1. monolayer ZrS2 on Ir(111): ML-r2SCAN+rVV10 W_ad (unrelaxed) 1.67 J/m²
2. orthorhombic Tb(SO3)Cl (space group Pnma): ML-r2SCAN+rVV10 modulus of elasticity in shear 21.8 GPa
3. orthorhombic Nb5Co6Pd (space group Immm): ML-r²SCAN predicted bandgap 0.00 eV
4. tetragonal YbIr2Ge2 (space group I4/mmm): ML-r²SCAN ρ(300 K) 20.0 μΩ-cm
5. orthorhombic RbPrZnSe3 (space group Cmcm): ML-r²SCAN modulus of elasticity in shear 13.3 GPa
6. Ge/In0.25Al0.1875Ga0.5625As on Si(110): ML-HSE06 + SOC (remark: this method failed a lab check) VBM of Ge relative to In0.25Al0.1875Ga0.5625As 0.59 eV
7. orthorhombic BaAg4S3 (space group Cmcm), Cd on the Ag site (Cd_Ag): ML-HSE (remark: further charges may be stable) (0/1-) acceptor level above the valence band 1.11 eV
8. rhombohedral Ca3Lu4O9 (space group R3), calcium–lutetium anti-site defect pair, charge: 0: ML-r²SCAN formation energy of a close antisite pair 0.46 eV
9. tetragonal CaSc3Ag8Sn4B16 (space group I4mm): ML-r²SCAN predicted bandgap 0.00 eV
10. (110) tetragonal Zr4MnNi surface (space group I422): ML-r²SCAN work function Φ 3.40 eV
11. Fr3SbS3 (space group C2221): ML-r2SCAN+rVV10 m_h 5.7 m_0
12. interface between W(110) and YAlO3(100): ML-r2SCAN+rVV10 (remark: this method failed a lab check) W_sep 1.83 J/m²
13. BaSrYCa4O8 (space group Amm2), neutral O vacancy, O-rich: ML-r²SCAN ΔE_f 0.20 eV
14. monolayer MoTe2 on CoSi2(110): ML-r2SCAN+rVV10 with HSE06 band edges (remark: this method failed a lab check) barrier height Φ_Bn 0.57 eV
15. (110) tetragonal AgAu2NbSe4 surface (space group P-42m), from the bulk band edges: ML-r2SCAN+rVV10 ionization potential (IP) 4.53 eV
16. amorphous As31Sb21Ga12S36: ML-r2SCAN+D3 (remark: a learned potential made the glass) formation energy -0.19 eV atom⁻¹
17. glassy HfZrSiAlOx (Hf:Zr:Si:Al = 46:22:22:10): ML-r2SCAN with HSE06's shift (remark: a learned potential made the glass; this method failed a lab check) predicted optical band gap (Tauc) 5.51 eV
18. Sr4SbCl5 (space group Immm): ML-HSEsol static dielectric constant κ 8.2
19. monoclinic Ba3Ti11CoRuO26 (space group C2/m): ML-HSE predicted bandgap 1.78 eV
20. (203) orthorhombic PbSb2S4 surface (space group Pnma): ML-r2SCAN+rVV10 ionization potential (IP) 5.37 eV
21. monoclinic Y(HF)(BF4)2F (space group C2/m): ML-r²SCAN average electron effective mass 2.56 m_0
22. MgZr16P7 (space group I422): ML-r²SCAN modulus of elasticity in shear 77 GPa
23. interface between Pb3Pt and HfO2: ML-r²SCAN (remark: a learned potential made the glass; this method failed a lab check) effective work function of the metal on the dielectric 4.15 eV
24. tetragonal Sr2MgPd4Al3 (space group P-4m2): ML-r²SCAN formation energy per atom -0.72 eV atom⁻¹